Predictions of a model fitted to DFT for possibly hypothetical materials (not first-principles results).

Au2CuSb (R-3m) by ML-DFT (r2SCAN) -> unscreened plasma energy of free electrons 7.41 eV